Rough figures, taken from calculations and perturbed at random

approximate DFT-HSE06 run on baddeleyite-type hafnium dioxide, In dopant on a Hf site paired with a S dopant on an O site (remark: a level of In_Hf–S_O may be missing) finished: pairing energy for In(Hf)′ + S(O)^× ⇌ (In(Hf)–S(O))′ (positive means attraction) = 0.14 eV
approximate DFT-HSE06 run on α-gallium(III) nitride, As dopant on a N site paired with a Ga interstitial finished: pairing energy for neutral pair from neutral constituents (positive means attraction) = 0.62 eV
approximate DFT-HSE06 run on α-quartz silicon dioxide (P3221, trigonal), Al dopant on a Si site paired with the O vacancy finished: pairing energy for Al(Si)′ + V(O)^× ⇌ (Al(Si)–V(O))′ (positive means attraction) = 0.11 eV
approximate DFT-HSE06 run on ordered Hf0.5Zr0.5O2 (Pc, monoclinic), Al dopant on a Hf site paired with a Sc dopant on a Hf site, long-range-ordered alloy (remark: the host may rearrange around Al_Hf–Sc_Hf(0)) finished: pairing energy for Al(Hf)^× + Sc(Hf)^× ⇌ (Al(Hf)–Sc(Hf))^× (positive means attraction) = 1.24 eV
approximate DFT-HSE06 run on beta-trisilicon tetranitride, B dopant on a Si site paired with a Ti dopant on a Si site finished: pairing energy for B(Si)′ + Ti(Si)′ ⇌ (B(Si)–Ti(Si))′′ (positive means attraction) = -0.54 eV
approximate DFT-HSE06 run on rhombohedral lanthanum aluminum oxide (R-3c, rhombohedral), Ca dopant on a La site paired with a Sr dopant on a La site finished: pairing energy for Ca(La)^× + Sr(La)^× ⇌ (Ca(La)–Sr(La))^× (positive means attraction) = 0.4 eV
approximate DFT-HSE06 run on beta-gallia, N dopant on an O site paired with a Zr dopant on a Ga site finished: pairing energy for N(O)′ + Zr(Ga)^• ⇌ (N(O)–Zr(Ga))^× (positive means attraction) = 0.39 eV
approximate DFT-HSE06 run on wurtzite AlN (P63mc), Ca on Al's site next to Ga on Al's site finished: pairing energy for Ca(Al)′ + Ga(Al)^× ⇌ (Ca(Al)–Ga(Al))′ (positive means attraction) = -0.28 eV
approximate DFT-HSE06 run on diamond cubic elemental silicon (Fd-3m, cubic), substitutional Pt atom paired with an interstitial H atom finished: pairing energy for Pt(Si)′ + H(i)^• ⇌ (Pt(Si)–H(i))^× (positive means attraction) = 1.98 eV
approximate DFT-HSE06 run on 2H-WS2 (P63/mmc), C on S's site next to Re on W's site (remark: the donor level of Re_W is probably too deep) finished: pairing energy for C(S)′ + Re(W)^× ⇌ (C(S)–Re(W))′ (positive means attraction) = 0.65 eV
approximate DFT-HSE06 run on 4H-SiC (P63mc), S on C's site next to a vacancy of C finished: pairing energy for EF at midgap (positive means attraction) = 0.81 eV
approximate DFT-HSE06 run on m-zirconium oxide, Ca dopant on a Zr site paired with a Ge dopant on a Zr site finished: pairing energy for Ca(Zr)′′ + Ge(Zr)′′ ⇌ (Ca(Zr)–Ge(Zr))′′′′ (positive means attraction) = -0.16 eV
approximate DFT-HSE06 run on hexagonal lanthanum(III) oxide (P-3m1, trigonal), Ge dopant on a La site paired with a Zr dopant on a La site finished: pairing energy for Ge(La)′′′ + Zr(La)^• ⇌ (Ge(La)–Zr(La))′′ (positive means attraction) = 0.84 eV
approximate DFT-HSE06 run on diamond-cubic Ge (Fd-3m), Si on Ge's site next to Sn on Ge's site finished: pairing energy for EF at the CBM (positive means attraction) = -0.51 eV
approximate DFT-HSE06 run on alpha-Al2O3 (R-3c), Ca on Al's site next to La on Al's site finished: pairing energy for Ca(Al)′ + La(Al)^× ⇌ (Ca(Al)–La(Al))′ (positive means attraction) = 0.59 eV
approximate DFT-HSE06 run on zinc-blende gallium(III) phosphide (F-43m, cubic), Zn dopant on a Ga site paired with the P vacancy (remark: v_P can rearrange into a lower defect) finished: pairing energy for neutral pair from neutral constituents (positive means attraction) = 2.43 eV
approximate DFT-HSE06 run on cubic yttrium(III) oxide (Ia-3, cubic), O vacancy paired with the O vacancy finished: pairing energy for V(O)^× + V(O)^× ⇌ (V(O)–V(O))^× (positive means attraction) = 0.09 eV
approximate DFT-HSE06 run on 2H-tungsten(IV) selenide, Cl dopant on a Se site paired with a Re dopant on a W site (remark: the donor level of Re_W is probably too deep) finished: pairing energy for Cl(Se)^• + Re(W)^× ⇌ (Cl(Se)–Re(W))^• (positive means attraction) = 0.84 eV
approximate DFT-HSE06 run on CuAu-I ordered In0.5Ga0.5As (P-4m2, tetragonal), Te dopant on an As site paired with a Zn dopant on a Ga site, long-range-ordered alloy finished: pairing energy for neutral pair from neutral constituents (positive means attraction) = 0.63 eV
approximate DFT-HSE06 run on wurtzite ZnO (P63mc), vacancy of Zn next to a vacancy of Zn (remark: the host may rearrange around v_Zn–v_Zn(0)) finished: pairing energy for neutral pair from neutral constituents (positive means attraction) = 1.12 eV
approximate DFT-HSE06 run on C (Fd-3m), S on C's site next to a vacancy of C finished: pairing energy for S(C)^× + V(C)′ ⇌ (S(C)–V(C))′ (positive means attraction) = 9.14 eV
approximate DFT-HSE06 run on zinc-blende Si0.5Ge0.5, B dopant on a Ge site paired with a Sn dopant on a Ge site, long-range-ordered alloy (remark: B_Ge–Sn_Ge(-1) can rearrange into a lower defect; Sn_Ge(0) can rearrange into a lower defect) finished: pairing energy for neutral pair from neutral constituents (positive means attraction) = 0.55 eV